| Crystal | Symmetry | Functional | Estimated electronic band gap [eV] |
|---|---|---|---|
| NaAgNi2P2O8 | P21/m | ML-HSE06 | 4.54 |
| HfMn₂Se₄ | P2/m, No. 10 | ML-G0W0 with spin-orbit coupling | 1.01 |
| AgCuCdGeS₄ | P1, No. 1 | ML-HSE06 with spin-orbit coupling | 1.73 |
| SrPtP₂O₈ | P3̄, No. 147 | ML-HSE06 | 4.30 |